β-Al₀.₅In₀.₅GaO₃–β-Al₀.₂₅In₀.₂₅Ga₁.₅O₃ heterointerface on β-Al₀.₇₅In₀.₅Ga₀.₇₅O₃(010) / an ML model of a dielectric-dependent hybrid + SOC (remark: this method failed a lab check) / CBM of the second layer relative to the first layer: 0.1 eV
GeSn (12.5% Sn)–SiGe (68.75% Ge) heterointerface on Si(001) / ML-HSE06 + SOC (remark: this method failed a lab check) / VBM of the first layer relative to the second layer: 0.6 eV
SrCoF₆ (C2/m) / ML-r2SCAN+U / hole effective mass: 5 m_0
H-terminated diamond (001)/MgB₂ interface / ML-r2SCAN with HSE06 band edges (remark: this method failed a lab check) / Schottky barrier to the conduction band: 4.9 eV
CaPdAl (Pnma) / ML-r2SCAN (remark: without LO-TO splitting) / highest phonon wavenumber at q = 0 (without LO–TO splitting): 283 cm-1
Sr2Y6Cu14O29 (P-4) / ML-r2SCAN / estimated band gap: 0.0 eV
Y₃MoO₇ (C222₁) / ML-r2SCAN+U / modulus of rigidity: 77 GPa
Fm-3m ZrN(100) on P-3m1 Ge2As2Te5(0001) / ML-r2SCAN+rVV10 with HSE06 band edges (remark: this method failed a lab check) / Schottky barrier to the conduction band: -0.1 eV
Sr₆Ag₅Sn (Cmmm) / ML-r2SCAN / heat of formation: -0.3 eV/atom
Li2La2O2TeS (P4mm) / ML-HSE06 / estimated band gap: 2.9 eV
Tl in Al at 400 K / ML-r2SCAN / ΔG_seg (bulk → GB): -0.8 eV
Y₄MgAl₂S₁₀ (P4/nbm) / ML-HSE06 / estimated band gap: 2.6 eV
amorphous Sb23Sr21Se56 / ML-r2SCAN with HSE06's shift (remark: a learned potential made the glass; this method failed a lab check) / estimated Tauc gap: 1.8 eV
Ba₈Sb₄H₂O(1 0 1) surface (I4/mmm), from the bulk band edges / ML-HSE06 / E_vac − E_VBM: 2.6 eV
LaAm₃Sc₄O₁₂ (Pm) / ML-HSE06 / static relative permittivity: 25
K (110) deposited on ZrO₂ (001) (tetragonal zirconia type) / ML-r2SCAN+rVV10 (remark: this method failed a lab check) / separation work: 0.6 J/m^2
PO(AsO4) (P212121), interstitial As, in the growth that favours it most / ML-r2SCAN with HSE06 band edges (remark: further charges may be stable) / E_form (EF at midgap): 2.8 eV
amorphous Ta70Mg26Si4 oxide / an ML model of a learned potential / mass density ρm: 6.1 g cm⁻³
CaRu₂ (Fd3̄m) / ML-r2SCAN / estimated band gap: 0.0 eV
BaCu2Ge (Pmmn) / ML-r2SCAN / heat of formation: -0.3 eV/atom
Eu₆Ag₅In (Cmmm) / ML-r2SCAN / heat of formation: -0.3 eV/atom
WNiBr₅ (2L) / ML-r2SCAN+rVV10 (remark: this method failed a lab check) / work of adhesion (Wad): 0.22 J/m^2
GaPd₂As(3 3 1) surface (Fm3̄m) / ML-r2SCAN / workfunction: 4.7 eV
Ca₇In₃N₂(1 1 0) surface (Cmmm) / an ML model of the study of adsorption in HSE06+D4 (starting from r2SCAN's structures) / HSE06+D4 adsorption energy of hydrogen: -0.9 eV
TlCuThTe₃(1 1 1) surface (Cmcm), from the bulk band edges / ML-HSE06 / E_vac − E_VBM: 5.0 eV
amorphous In59Nb23Zn18 oxide / ML-r2SCAN+rVV10 (remark: a learned potential made the glass) / material density: 6.2 g cm⁻³
Ba3ZnSnO6 (C2/c) / ML-r2SCAN / hole effective mass: 4 m_0
La3ZnO (Cmcm), (010) surface / ML-r2SCAN / adsorption energy of CO calculated with the r²SCAN functional: -2.4 eV
Sc₂IF₅ (P4/mbm) / ML-r2SCAN / high-frequency dielectric constant ε∞ (r2SCAN): 2.9
Ge₂WO₇ (Immm) / ML-r2SCAN / static relative permittivity: 31
trigonal Si₃N₄ (101̄0) contacted by SiTe₂ (011̄1), lattice match 2 / ML-r2SCAN+rVV10 with HSE06 band edges (remark: this method failed a lab check) / Schottky barrier to the conduction band: 4.3 eV
Y (0001) deposited on GeO₂ (100) (rutile type) / ML-r2SCAN+rVV10 (remark: this method failed a lab check) / separation work: 4.5 J/m^2